Estimates for ideal, clean interfaces

compound & functional & remark & work of separation [J/m²] \\
\hline
HfSi$_2$(021)/FeP$_2$(010) stack & surrogate r2SCAN+rVV10 & this method failed a lab check: work of separation & 2.25 \\
RuAl(100)/MoSi$_2$(101) stack & surrogate r2SCAN+rVV10 & - & 5.84 \\
CoPt(101)/rhombohedral GeTe(11-20) stack & surrogate r2SCAN+rVV10 & this method failed a lab check: work of separation & 1.97 \\
RuAl(100)/CaBr$_2$(010) stack & surrogate r2SCAN+rVV10 & this method failed a lab check: work of separation & 1.03 \\
V(100)/YSi(111) stack & surrogate r2SCAN+rVV10 & - & 3.05 \\
NbGe$_2$(10-10)/SrGd$_2$O$_4$(001) stack & surrogate r2SCAN+rVV10 & this method failed a lab check: work of separation & 1.59 \\
Sn(101)/Ti$_2$Se(100) stack & surrogate r2SCAN+rVV10 & - & 2.36 \\
Ni$_3$Se$_2$(01-12)/FeSe$_2$(101) stack & surrogate r2SCAN+rVV10 & this method failed a lab check: work of separation & 0.52 \\